Estimates, from a fitted model

# ML-estimated band gap [electron volts]; ML-estimated Debye temperature [kelvin]; ML-estimated thermal conductivity [W/(m K)]; ML-estimated static dielectric constant
As2 B1 O8 Sm1: 5.19 440 4.12 8.8
Mg0.02Zn0.98Se: 2.72 270 9.6 8.9
La1 Mo2 O8 Rb1: 3.99 290 2.35 10.5
Cs₃Bi₀.₃₄Sb₁.₆₆Br₉: 2.45 130 0.274 13.2
C2 Fe1 N2 O2 (C2/m, monoclinic): 3.44 350 3.92 6.3
Cu₁.₀₀₁Ga₄.₁₈₆Al₀.₂Se₈.₆₁₃: 1.81 240 2.15 10.4
Sc1.18Gd0.82Se3: 1.19 250 1.22 21.5
CeB2As2O8: 3.41 430 2.95 8.3
BaTi3As2O14: 3.15 450 1.97 21.8
Bi5 I1 S7: 1.12 170 0.68 68
Ba2Ti4F2O9: 3.20 450 2.06 37.9
Cd1.007Sb0.049Te0.8694O0.0756: 1.12 160 1.38 11.9
As2 Cs5 Ho3 S12 Zr1: 2.38 200 0.56 13.0
SrPr2ZnS5: 2.51 290 1.04 19.8
LiNb₀.₅₈Ta₀.₄₂O₃: 3.98 510 3.70 42.3
La₀.₉W₀.₁FeAsO₀.₈₅: 0.21 310 2.97 28.3
Ca2 O4 Re1 (I4/mmm, tetragonal): 1.19 460 3.59 14.6
CsSnBr2.59Cl0.41 (Pnma): 2.00 140 0.393 25.8
Mg₀.₇Mn₀.₃Sn₂Te₄: 0.54 170 0.69 37.2
Cu₀.₉₆Cd₀.₀₄O: 1.40 350 4.55 12.1
Sr3NiTiS6: 0.94 300 0.81 16.1
Bi2 Li1 O6: 1.82 350 7.3 16.1
Ca4 I2 Ir1 O19 Ti3: 2.10 400 2.27 20.7
Ba1 Ge1 P2: 1.48 270 4.14 16.5